Approximate values: calculated results with some random noise added.

Within approximate DFT-r2SCAN, the dopant energy on the Si lattice site in the second Si$_{0.75}$Ge$_{0.25}$ atomic layer from the interface, relative to the primary interface site for Be in place of Ge or Si at the interface of Si0.75Ge0.25 on Si(110) (1.19×10¹⁴ per cm²) (remark: the alloy is an ordered stand-in) comes to 0.00 eV.
The Schottky barrier Φ$_n$ that approximate r2SCAN with HSE06 band edges assigns to TiSe on AlGaN$_2$(10-10) (remark: this method failed its lab check) is 1.03 eV.
If approximate HSE06 + spin-orbit coupling is used for the junction between ZnS$_{1-x}$Se$_x$ (x = 0.6875) and AlAs$_{0.6875}$P$_{0.0625}$Sb$_{0.25}$ on a (110) GaAs substrate, the resulting valence band lineup (ZnS$_{0.3125}$Se$_{0.6875}$ measured from AlAs$_{0.6875}$P$_{0.0625}$Sb$_{0.25}$) is -1.1 eV.
Using approximate r2SCAN+rVV10 with HSE06 band edges, we find that the conduction band lineup (ZrSe$_2$ measured from PtSTe) for a vertical ZrSe$_2$/PtSTe heterostructure of monolayers (remark: unreliable, as it has next to no gap) is -1.04 eV.
For the (3-/4-) level relative to the valence band maximum for a zinc divacancy in sphalerite SeZn (remark: v_Zn–v_Zn can rearrange into a lower defect), the approximate DFT-r2SCAN value is about 2.09 eV.
We consider a Ru (10-14) grain boundary with C at interstitial sites 1 and 3 and O at interstitial site 2, for which the approximate DFT-r2SCAN segregation energy per point defect is about -1.19 eV.
The approximate r2SCAN+rVV10 with HSE06 band edges value of the conduction band lineup (Y$_2$SiO$_5$ measured from CaMgC$_2$O$_6$) for C2/c Y2SiO5(11-1) on R-3 CaMgC2O6(10-14) is 0.26 eV.
For the complex formed by substitutional Sn on the Si site and Na in an interstitial position in α-quartz O$_2$Si (No. 154) (remark: the host may rearrange around Sn_Si–Na_i(-1)), the acceptor ionization energy (0/-) expected from approximate DFT-HSE06 is 4.76 eV.
The approximate DFT-r2SCAN energy difference ΔE when replacing In in the fourth In$_{0.5}$Ga$_{0.5}$P atomic layer, measured from the main interface site for substitutional Si on the Al, Ga or In site at the In$_{0.5}$Al$_{0.5}$P/In$_{0.5}$Ga$_{0.5}$P(001) heterointerface (1.55×10¹⁴ per cm²) is about 0.0 eV.
This section concerns indium in tungsten at 750 K, whose free energy of grain boundary segregation in approximate DFT-r2SCAN is -1.44 eV.
What does approximate DFT-r2SCAN give for the formation energy ΔE$_f$ per vacancy of vacancy-mediated W diffusion on the Pt sublattice in fcc Pt (No. 225)? about 1.0 eV.
